Surrogate-model predictions for known or invented materials (not simulated directly).

Calculations on the (101) surface of MnGaAl14 in I4/mmm with ML-DFT-r2SCAN yield a work function of 4.21 eV.
With ML-HSEsol, we obtain for MgZn<sub>2</sub>Sb<sub>2</sub> in P-3m1 an energy of formation of -0.21 eV per atom.
Calculations on Pb(111) deposited on MoO<sub>3</sub>(100) (molybdite type) with ML-r2SCAN+rVV10 with HSE06 band edges yield an electron barrier of 0.42 eV.
Calculations on K<sub>2</sub>HfCl<sub>6</sub> in C2/c with ML-r2SCAN+rVV10 yield a shear modulus of 9.8 GPa.
With ML-DFT-r2SCAN, we obtain for the (11-20) surface of Sr6ScGa(BS3)6 in R-3 an ionization potential of 4.55 eV.
Calculations on Y<sub>8</sub>Tl<sub>24</sub>S<sub>8</sub>N<sub>15</sub>ClO<sub>16</sub> in P-1 with ML-r2SCANh yield a predicted band gap of 1.29 eV.
Calculations on CsTl<sub>7</sub>Ag<sub>8</sub>Pd<sub>8</sub>F<sub>48</sub> in P-31c (temp. 300 K) with ML-r2SCAN+U yield an isotopically pure lattice thermal conductivity of 0.55 W/(m K).
Calculations on amorphous Cu74Si26 oxide with ML-r2SCAN+rVV10 (remark: a learned potential made the glass) yield a density of 4.49 g/cm³.